According to ML-DFT (r2SCAN), tetragonal Cu₅ZnP (#123) has an elastic constant (C12) of 90 GPa.

According to ML-r2SCAN+rVV10, a-SiGaSrON (20.6 at.% Si, 17.6 at.% Ga, 3.8 at.% Sr, 31.3 at.% O and 26.7 at.% N) (remark: a learned potential made the glass) has a mean bond length of 1.939 Å.

At the ML-DFT (r2SCAN) level, hexagonal Sc₂Au₆Ge₃ (#189) shows a reflectance (450 nm) of 52.2 %.

At the ML-hybrid DFT (HSE06) level, rhombohedral MoNOF₇ (#160) shows a predicted least direct gap of 4.94 eV.

At the ML-r2SCAN+rVV10 shifted to the HSE06 gap level, tetragonal Mg₂Be₂ZnSe₅ (#119) shows a refractive index at long wavelengths of 2.27.

At the ML-DFT (r2SCAN) level, tetragonal Ca₂PdAl₁₂ (#125) shows a width of hyperbolic range of 0.000 eV.

At the ML-DFT (r2SCAN) level, the (10-1) surface plane of monoclinic Sr₃MoO₆ (#14) shows a tensile surface stress averaged over directions of 0.69 N/m.

According to ML-DFT (r2SCAN), tetragonal YPd₂AgGa₂ (#123) has a lowest plasmon of 12.5 eV.

According to ML-DFT (r2SCAN), cubic Zn₃AlO (#221) has a hydrostatic bulk modulus of 104 GPa.

According to ML-r2SCAN+rVV10, monoclinic Cs₁₀Ti₃Sn₂Te₁₅ (#12) has a volume of 44.9 Å³/atom.

At the ML-DFT (r2SCAN) level, orthorhombic Ba₂Ti₆O₁₁N₂ (#60) shows a density of 4.82 g/cm³.

According to ML-DFT (r2SCAN), a neutral missing N atom (VN) in tetragonal Li₂SnN₂ (#122) has a change of the net moment by a vacancy of 0.907 μB.

At the ML-DFT (r2SCAN) level, orthorhombic BaFe (#62) shows a highest plasma frequency of 1.68 eV.

At the ML-r2SCAN+U level, monoclinic Rb₃Fe₂NiPdF₁₄ (#5) shows a vibrational free energy (600 K) of -119 meV/atom.

At the ML-DFT (r2SCAN) level, monoclinic SrBeGeO₄ (#8) shows an electron density of states mass of 0.48 m_e.

At the ML-r2SCAN with HSE06 band edges level, Cl on O's site in Mg3TeO6 (R-3) (remark: further charges may be stable) shows a transition level below conduction band (0/-1) of 0.87 eV.